At the ML-r2SCAN+rVV10 level, cubic Br18 Cs6 K2 Sb3 Tl1 (space group Fm-3m) shows a bulk modulus of 16.4 GPa.

At the ML-r2SCAN+rVV10 level, amorphous Ca70Mg26Al4 oxide (remark: a learned potential made the glass) shows a Young's modulus of 80 GPa.

According to ML-HSE06+SOC, GaAs0.1875P0.8125/AlAs on In0.25Al0.75Sb(001) (remark: this method failed a lab check) has an electron barrier from the first layer into the second of 0.45 eV.

According to ML-r2SCAN+rVV10, the interface between bismuth(0001) and rhodium silicide (001) (remark: this method failed a lab check) has a work of separation of 0.93 J/m².

According to ML-DFT-r2SCAN, cubic niobium nickel silicide (Nb2Ni3Si3) (space group Im-3m) has a predicted band gap of 0.00 eV.

At the ML-DFT-r2SCAN level, amorphous SiO2/HfO2 with an oxide layer of 75% Sr and 25% Sm (remark: a learned potential made the glass; this method failed a lab check; the HfO2 is largely crystalline) shows a threshold shift of -1.026 V.

According to ML-r2SCAN+rVV10, orthorhombic scandium aluminate (100) covered by cubic HfMo2(100) (remark: this method failed a lab check) has a work of separation of 2.43 J/m².

At the ML-DFT-HSE06 level, Nb substituting for Hf in orthorhombic radium hafnium fluoride (Ra3HfF10) (space group Cmcm) (remark: further charges may be stable) shows a transition level above valence band (+1/0) of 4.74 eV.

According to ML-r2SCAN+rVV10, the trigonal Ca7 Cd4 Sb4 Te5(0001) surface (space group P-3m1) has a surface energy of 0.53 J/m2.

According to ML-r2SCAN+rVV10, P63mc AlN(10-10) on P42/mnm GeO2(100) (remark: this method failed a lab check) has a work of separation of 1.55 J/m².

According to ML-DFT-HSE06, triclinic C15H11NOS2 (space group P-1) has a predicted band gap of 2.88 eV.

According to ML-DFT-r2SCAN, orthorhombic sodium strontium tantalum oxide (Na3Sr2TaO6) (space group Fddd) has a predicted band gap of 4.50 eV.

At the ML-DFT-r2SCAN level, ZrNi on top of aluminum nitride (10-10) shows an interface energy of 1.59 J/m².

According to ML-DFT-r2SCAN, orthorhombic Er-Ir-Au compound ErIrAu (space group Pnma) has a resistivity at 300 K of 36.2 μΩ cm.

At the ML-r2SCAN+rVV10 level, triclinic Au3 Br4 I4 In1 Rb9 (space group P-1) shows an electron effective mass of 2.17 m_e.

According to ML-r2SCAN+rVV10, cubic rubidium hexachlorostannate (111) covered by hexagonal tantalum disulfide (0001) (remark: this method failed a lab check) has a work of separation of 0.25 J/m².

According to ML-DFT-r2SCAN, the monoclinic Sr-Pt-Ag compound SrPtAg(100) surface (space group Pm) has a surface energy of 0.84 J/m2.

According to ML-DFT-r2SCAN, a-Al2O3 with a crystalline Hf3ZrC4 overlayer (remark: a learned potential made the glass; this method failed a lab check) has an effective work function of 4.57 eV.

According to ML-r2SCAN+rVV10, cubic Br3 Cs4 I1 (space group Pm-3m) has a hole mass of 2.29 m_e.

At the ML-DFT-r2SCAN level, orthorhombic N1 O3 Sr2 Ta1 (space group Cmcm) shows a mean linear thermal expansion at 300 K of 9.2 ppm/K.

According to ML-DFT-r2SCAN, monoclinic scandium hafnium titanium phosphide (ScHf2Ti3P6) (space group C2/m) has a formation energy of -1.37 eV/atom.

At the ML-r2SCAN+rVV10 with HSE06 band edges level, monolayer titanium trisulfide in contact with tantalum nitride (100) (remark: this method failed a lab check) shows an electron barrier of 0.02 eV.

At the ML-r2SCAN+rVV10 with HSE06 band edges level, a cubic ZrRh3(110)/gallium selenide (0001) [P-6m2] Schottky contact (remark: this method failed a lab check) shows an electron barrier of 0.64 eV.

At the ML-DFT-r2SCAN level, monoclinic Au2 In1 Mo2 Sc2 Sr3 (space group C2/c) shows a plasma frequency of 2.18 eV.